Estimated by a model fitted to DFT

ML-predicted r2SCAN+rVV10 gives Sr(001) on CaTiO3(001) (orthorhombic perovskite structure) (remark: this method failed a lab check: a work of adhesion's change between two substrates) a separation work of 1.03 J/m2.
ML-predicted r2SCAN+rVV10 gives Pm-3m YB6(111) on Pm-3m YPt3(110) an ideal work of separation (W_sep) of 3.32 J/m2.
ML-predicted r2SCAN+rVV10 predicts that a film of fcc Ni (110) on rhombohedral NiS (11-20) has an ideal work of separation (W_sep) of 2.97 J/m2.
ML-predicted r2SCAN+rVV10 predicts that a film of orthorhombic ScSi (010) on orthorhombic GeSe (001) (remark: this method failed a lab check: work of separation) has an ideal work of separation (W_sep) of 1.42 J/m2.
ML-predicted r2SCAN+rVV10 predicts that a film of cubic V3Sn (100) on tetragonal MoSi2 (001) has an ideal work of separation (W_sep) of 3.59 J/m2.
ML-predicted r2SCAN+rVV10 predicts that I4/mmm ZrH2(112) on Cmc21 Sr2Nb2O7(010) (remark: this method failed a lab check: work of separation) has an ideal work of separation (W_sep) of 1.54 J/m2.
ML-predicted r2SCAN+rVV10 gives a film of tetragonal Nb4O5 (100) on rock-salt PaAs (100) an ideal work of separation (W_sep) of 2.82 J/m2.
ML-predicted r2SCAN+rVV10 gives Cmcm Pd3S(110) on Pm-3m KMgH3(110) (remark: this method failed a lab check: work of separation) an ideal work of separation (W_sep) of 1.97 J/m2.
ML-predicted r2SCAN+rVV10 gives a film of cubic CoSi2 (111) on rhombohedral BaTiF6 (11-20) (remark: this method failed a lab check: work of separation) an ideal work of separation (W_sep) of 0.42 J/m2.
ML-predicted r2SCAN+rVV10 gives a film of bcc Li (110) on cubic OsSi (110) (remark: this method failed a lab check: work of separation) an ideal work of separation (W_sep) of 2.66 J/m2.
ML-predicted r2SCAN+rVV10 predicts that Li(110) on TaSi2(0001) (C40 structure) (remark: this method has passed no lab check, and failed one on pairs that react) has a separation work of 2.12 J/m2.
ML-predicted r2SCAN+rVV10 gives a film of cubic PbS (110) on tetragonal Cu2ZnSiTe4 (110) an ideal work of separation (W_sep) of 0.72 J/m2.
ML-predicted r2SCAN+rVV10 predicts that Pb (111)/Si-terminated Mo5Si3 (110) (remark: this method has passed no lab check, and failed one on pairs that react) has a separation work of 1.18 J/m2.
ML-predicted r2SCAN+rVV10 predicts that a film of hexagonal Ti2GaC (0001) on trigonal Ti3O (0001) has an ideal work of separation (W_sep) of 4.49 J/m2.
ML-predicted r2SCAN+rVV10 predicts that a film of MAX-phase Ti2GaN (0001) on hexagonal YCu5 (0001) has an ideal work of separation (W_sep) of 4.58 J/m2.
ML-predicted r2SCAN+rVV10 gives a film of hexagonal Sc5Si3 (0001) on triclinic CaGe2O5 (010) (remark: this method failed a lab check: work of separation) an ideal work of separation (W_sep) of 2.11 J/m2.